A fitted model's guesses for possibly hypothetical materials (not calculations).

Crystal  Space group  Case  Theory  Remark  Result
amorphous boron yttrium oxynitride (Y/(B+Y) = 0.43, N/(N+O) = 0.05)  -  -  ML-r2SCAN with HSE06's shift  a learned potential made the glass; this method failed a lab check  estimated Tauc gap 5.73 eV
Er4Si3  I-43d  (211) surface  ML-r2SCAN meta-GGA  -  work function 3.20 eV
V3Si(100)/RbTbS2(10-14)  -  -  ML-r2SCAN+rVV10  this method failed a lab check  work of separation 1.39 J/m²
Ag2RaSSe3Si  #1  -  ML-r2SCAN+rVV10  without LO-TO splitting  highest zone-center phonon frequency 492 cm-1
amorphous Y0.9Nb0.1O1.6 on Si  -  -  ML-r2SCAN with hybrid band edges  a learned potential made the glass; this method failed a lab check  electron barrier 1.48 eV
Ge3Lu12Sb2Se10Ta7  #5  -  ML-r2SCAN meta-GGA  -  formation energy -1.21 eV/atom
amorphous SiO2/HfO2 gate stack with 50% Lu–50% Eu oxide dipole layer  -  -  ML-r2SCAN meta-GGA  a learned potential made the glass; this method failed a lab check; the HfO2 is largely crystalline  threshold shift -0.349 V
BiO4P  #62  interchange of one P atom and one Bi atom, charge: 0  ML-r2SCAN meta-GGA  -  energy to exchange two nearby atoms 5.50 eV
bilayer of VOF3  -  -  ML-r2SCAN+rVV10  this method failed a lab check  work of separation 0.230 J/m²
Ca3Ga2GeSe5  #3  -  ML-r2SCAN meta-GGA  -  bulk modulus 45.0 GPa
PtF4(010)/CuBSe2(103), lattice match 3  -  -  ML-r2SCAN+rVV10  this method failed a lab check  work of separation 1.77 J/m²
ordered Cs0.5Na1.5Se  #44  -  ML-r2SCAN+rVV10  -  estimated band gap 2.47 eV